V₁₂CaMg₃O₃₂ (space group C2/m, No. 12)
functional: ML-r²SCAN+U
shear modulus: 41.3 GPa